Approximate values from a learned model for known or invented materials (not first-principles results).

LaMnO8Sr3V (Amm2) by ML-r2SCAN+U shifted to the HSE06 gap → long-wavelength refractive index 2.18